Predictions of a model fitted to DFT (not first-principles results).

Calculations on VLa8 (I4/mmm) with ML-r2SCAN meta-GGA yield a Pugh's ratio B/G of 1.78.
With ML-r2SCAN meta-GGA, we obtain for Tb4Hf3O12 (P-1) a Pugh's ratio B/G of 2.12.